Neural-network predictions for real and hypothetical materials (not first-principles results).

According to ML-DFT-r2SCAN, TiZn2 on a silicon (111) substrate has a specific interfacial energy of 0.50 J/m2.